an ML model of the study of adsorption in HSE06+D4 (starting from r²SCAN's structures) gives the Pd$_8$Au$_3$ (0 1 0) surface (space group C2/m, No. 12) a ΔE_O* (HSE06+D4) of 1.57 eV.